Predictions of a model fitted to DFT

* Y3FeO6 (space group R-3), neutral O vacancy, O-rich: ML-DFT-HSE06 formation energy 5.11 eV
* Zr2BiP (space group P63/mmc): ML-DFT-r2SCAN shear modulus 66 GPa
* Sr(BrO3)2·H2O (space group C2/c): ML-DD-r2SCANH with spin-orbit coupling predicted band gap 8.09 eV
* (100) TlGe2PH4Cl6 surface (space group P21): ML-r2SCAN+rVV10 ionization energy 6.67 eV
* (Al0.9In0.08Bi0.02)2O3 glass: ML-r2SCAN+rVV10 (remark: a learned potential made the glass) density 3.69 g/cm³
* Na2Ca2BiAuN4 (space group P-3m1): ML-DFT-PBEsol predicted band gap 0.11 eV
* β-PbF2(111)/rhombohedral Sr2NBr(0001) heterointerface: ML-r2SCAN+rVV10 with HSE06 band edges valence offset (film less substrate) -2.17 eV
* Ta-Zr-Al-O glass (cation ratio Ta:Zr:Al = 58:24:18): ML-DFT-r2SCAN (remark: a learned potential made the glass) static dielectric constant 17.3
* Mg3Sc24VBi8 (space group P-62m): ML-DFT-r2SCAN predicted band gap 0.00 eV
* CuMgV2O6 (space group Amm2): ML-r2SCAN+U hole mass 6.7 m_e
* BiLuO3 (space group Pna21): ML-HSEsol formation energy -2.45 eV/atom
* Ba2Pt4Ga2Pb (space group I-4m2): ML-DFT-r2SCAN formation energy -0.75 eV/atom